| compound | space group | functional | remark | result |
|---|---|---|---|---|
| BaLa$_2$S$_4$ | P2$_1$ | ML-r2SCAN+rVV10 | - | formation energy per atom -2.51 eV atom⁻¹ |
| Al0.3125Ga0.6875As/Cd0.8125Mg0.1875S on GaAs(110) | - | ML-HSE06 with spin–orbit coupling | this method failed a lab check | CBO (Cd$_{0.8125}$Mg$_{0.1875}$S relative to Al$_{0.3125}$Ga$_{0.6875}$As) -0.69 eV |